Estimated by a model fitted to DFT

## tetragonal TaP (103)/fcc Rh (111)
ML-predicted r²SCAN+rVV10 results
work of separation: 4.3 J/m²

## orthorhombic BiTi8O7 (010)/cubic LuMg (111)
ML-predicted r²SCAN+rVV10 results
work of separation: 1.9 J/m²

## MoSi2-type TaNi2 (001)/fcc Au (100)
ML-predicted r²SCAN+rVV10 results
work of separation: 3.3 J/m²

## tetragonal YB4 (001)/tetragonal WSi2 (001)
ML-predicted r²SCAN+rVV10 results
work of separation: 3.3 J/m²

## cubic LaSb (100)/cubic CoSi2 (111)
ML-predicted r²SCAN+rVV10 results
work of separation: 1.6 J/m²

## hexagonal WN (10-12)/orthorhombic HfSi (001)
ML-predicted r²SCAN+rVV10 results
work of separation: 3.8 J/m²

## L12 ScRh3 (100)/orthorhombic PtF4 (010)
ML-predicted r²SCAN+rVV10 results
remark: this method failed a lab check: work of separation
work of separation: 5 J/m²

## hexagonal Be (10-10)/hexagonal MgTe (10-10)
ML-predicted r²SCAN+rVV10 results
remark: this method failed a lab check: work of separation
work of separation: 0.9 J/m²

## rhombohedral PdCoO2 (0001)/fcc Pb (100)
ML-predicted r²SCAN+rVV10 results
work of separation: 3.2 J/m²

## marcasite-type NiSb2 (010)/α-Ta (110)
ML-predicted r²SCAN+rVV10 results
work of separation: 2.6 J/m²

## P63/mmc Hf2S(0001) on Im-3m Cs(110)
ML-predicted r²SCAN+rVV10 results
work of separation: 1.3 J/m²

## orthorhombic Ru2Si (100)/hexagonal VB2 (10-11)
ML-predicted r²SCAN+rVV10 results
work of separation: 4.2 J/m²